Rough figures, taken from calculations and perturbed at random

| Crystal | Space group | System | Functional | Remark | Result |
|---|---|---|---|---|---|
| gallium nitride GaN | - | nitrogen–tin defect pair (Nᵢ–Sn_Ga) | approximate HSE06 | - | binding energy Eb for Sn_Ga⁺¹ + Nᵢ⁺¹ -> (Sn_Ga–Nᵢ)⁺² (positive means attraction) -0.69 eV |
| β-Ga₂O₃ | - | iron–carbon defect pair (Fe_Ga–C_O) | approximate HSE06 | the host may rearrange around C_O–Fe_Ga(+5); C_O–Fe_Ga(+5) may not be converged | transition level ε(+5/+3) measured from the VBM 1.96 eV |
| hafnium oxide HfO₂ | Pca2₁ | yttrium–scandium defect pair (Y_Hf–Sc_Hf) | approximate HSE06 | - | binding energy Eb for EF at the CBM (positive means attraction) -0.21 eV |
| indium gallium zinc oxide InGaZnO₄ | P2/m | silicon–gallium defect pair (Si_Ga–Ga_Zn), ordered alloy | approximate HSE06 | - | binding energy Eb for neutral defects (positive means attraction) -0.08 eV |
| TaC | Fm-3m | Pd migration by the vacancy mechanism, rock-salt, on Ta's site, paired with a vacancy of Ta | approximate r2SCAN | The lowest form has the vacancy as far from the guest as the definition allows, so they may repel, and be kept together only by the definition | 3D migration barrier 4.08 eV |
| 3C-SiC | - | vacancy–vacancy defect pair (V_C–V_C) | approximate HSE06 | - | binding energy Eb for V_C⁺² + V_C⁺² -> (V_C–V_C)⁺⁴ (positive means attraction) -1.15 eV |
| β-Si3N4 | P63/m | Ge on Si's site next to Si on N's site | approximate HSE06 | Ge_Si–Si_N can rearrange into a lower defect | binding energy Eb for Ge_Si⁰ + Si_N⁺² -> (Ge_Si–Si_N)⁺² (positive means attraction) 2.24 eV |
| θ-Al₂O₃ | C2/m | diffusion of interstitial nickel, q=+2, unpaired electrons: 2 | approximate HSE06 | - | migration barrier height along [0 1 0] 0.26 eV |